{"compound": "a-SiO2/a-HfO2 heterostructure with a ternary oxide interlayer of 75 cation% Ti and 25 cation% Ho", "method": "ML-DFT (r2SCAN)", "remark": "a learned potential made the glass; this method failed a lab check; the HfO2 is largely crystalline", "gate threshold voltage shift [V]": -0.111}